Predictions of a model fitted to DFT for known or invented materials (not first-principles results).

| compound | theory | remark | result |
|---|---|---|---|
| a-Si–Mg–Ta–Al–O (17.3 at.% Si, 10.5 at.% Mg, 6.5 at.% Ta, 1.8 at.% Al and 64 at.% O) | ML-r²SCAN | a learned potential made the glass | estimated electronic gap counting tail states 4.03 eV |
| a-Si–Sr–Mg–O (29.3 at.% Si, 3.9 at.% Sr, 2.1 at.% Mg and 64.7 at.% O) | ML-r²SCAN | a learned potential made the glass | estimated electronic gap counting tail states 4.46 eV |
| a-GeSiSeS (atomic ratio Ge:Si:Se:S = 21:5:27:47) | ML-r²SCAN+D3 | a learned potential made the glass | estimated band gap excluding tail states 2.19 eV |
| a-Si–Al–Ta–O (22.4 at.% Si, 7.5 at.% Al, 4.1 at.% Ta and 66.1 at.% O) | ML-r²SCAN | a learned potential made the glass | estimated electronic gap counting tail states 3.93 eV |
| a-Si–Y–O–N (21.9 at.% Si, 17.2 at.% Y, 43.2 at.% O and 17.6 at.% N) | ML-HSE | a learned potential made the glass | estimated electronic gap counting tail states 4.49 eV |
| a-Si–Al–O–N (29.9 at.% Si, 4.9 at.% Al, 61.3 at.% O and 3.9 at.% N) | ML-HSE | a learned potential made the glass | estimated electronic gap counting tail states 5.53 eV |
| amorphous Ga81Al19 oxide | ML-r²SCAN | a learned potential made the glass | estimated electronic gap counting tail states 3.26 eV |
| a-SiAsSb (atomic ratio Si:As:Sb = 9:70:21) | ML-HSE | a learned potential made the glass | estimated band gap excluding tail states 1.55 eV |
| a-GeAsS (atomic ratio Ge:As:S = 12:77:11) | ML-r²SCAN+D3 | a learned potential made the glass | estimated band gap excluding tail states 1.35 eV |
| amorphous Si72Ta21Al7 oxide | ML-r²SCAN | a learned potential made the glass | estimated electronic gap counting tail states 3.96 eV |
| a-Si–Ti–Sr–O (14.6 at.% Si, 13.9 at.% Ti, 7.1 at.% Sr and 64.3 at.% O) | ML-HSE | a learned potential made the glass | estimated electronic gap counting tail states 4.51 eV |
| a-Si–Mg–O–N (25 at.% Si, 18.1 at.% Mg, 34.1 at.% O and 22.7 at.% N) | ML-HSE | a learned potential made the glass | estimated electronic gap counting tail states 4.12 eV |
| a-TaSbTeSe (atomic ratio Ta:Sb:Te:Se = 7:30:16:47) | ML-r²SCAN+D3 | a learned potential made the glass | estimated band gap excluding tail states 1.33 eV |
| amorphous Ga75Mg25 oxide | ML-HSE | a learned potential made the glass | estimated electronic gap counting tail states 4.16 eV |
| a-Si–Sc–O–N (25 at.% Si, 11.8 at.% Sc, 54.4 at.% O and 8.9 at.% N) | ML-r²SCAN | a learned potential made the glass | estimated electronic gap counting tail states 3.51 eV |
| a-Mg–Ta–Si–Al–O (18.2 at.% Mg, 11.8 at.% Ta, 4.9 at.% Si, 3 at.% Al and 62 at.% O) | ML-HSE | a learned potential made the glass | estimated electronic gap counting tail states 5.10 eV |